Values estimated by a neural network for possibly hypothetical materials (not calculations):

formula & space group & functional & total (electronic + ionic) dielectric constant \\
\hline
SrAlB$_3$O$_7$ & Cmme & ML-r2SCAN meta-GGA & 9.1 \\
ordered As$_2$Se$_{0.75}$S$_{2.25}$ & P$\bar{1}$ & ML-HSE06+D3 & 13.7 \\
CaGe(AsO4)2 & C2/m & ML-r2SCAN meta-GGA & 10.4 \\
Cd5O4(OH)2 & P-3m1 & ML-r²SCANh & 12.7 \\
BaCaCdCl$_6$ & P$\bar{3}$1c & ML-r²SCAN and r²SCAN+rVV10 & 6.9 \\
C$_{10}$H$_8$O$_5$ & P$\bar{1}$ & ML-r²SCAN+rVV10 and PBEsol+U & 4.62 \\
C$_{10}$H$_{15}$N$_3$O$_2$ & P2/c & ML-r2SCAN meta-GGA & 3.95 \\
Cu$_6$Mg$_3$Te$_4$S$_{12}$ & R3 & ML-r2SCAN meta-GGA & 12.0 \\
BaMg$_3$O$_4$ & Pbca & ML-r²SCAN+rVV10 & 13.1 \\
La3PrAgHSeS5 & P4/m & ML-r2SCAN meta-GGA & 19.8 \\
TlFeO(CO3) & Pca21 & ML-r2SCAN meta-GGA & 15.6 \\
La$_2$CuPtO$_6$ & P$\bar{1}$ & ML-r²SCAN+U and HSE06 & 18.3 \\
CaBrF & P4/nmm & ML-r2SCAN meta-GGA & 8.7 \\
YbSn$_3$Se$_2$S$_6$ & I4$_1$/acd & ML-r²SCAN and r²SCAN+rVV10 & 13.2 \\
Ca$_2$Y$_3$NpN$_6$ & C2/m & ML-r2SCAN meta-GGA & 35.4 \\
BaHf$_3$ThAg$_2$S$_{10}$ & I222 & ML-r2SCAN meta-GGA & 23.7 \\
Ca$_2$NaTaO$_6$ & P2$_1$/c & ML-r²SCAN and HSE06 & 17.7 \\
RbSbClF3 & Pbca & ML-r²SCAN and HSE06 & 8.5 \\
BaGaSbS$_4$ & P2$_1$/m & ML-r²SCAN and r²SCAN+rVV10 & 12.4 \\
Tm$_2$ZrO$_5$ & C2/m & ML-HSE06 hybrid DFT & 17.3 \\
Ti$_5$TcO$_{12}$ & P$\bar{4}$2$_1$m & ML-r²SCAN+U and HSE06 & 142 \\
Cd3BeTe4 & P-43m & ML-HSEsol & 9.8 \\
Sr$_7$Zr(AsO$_3$)$_6$ & R$\bar{3}$ & ML-r2SCAN meta-GGA & 12.5 \\
KNaTeO3 & P-3 & ML-r2SCAN meta-GGA & 6.8 \\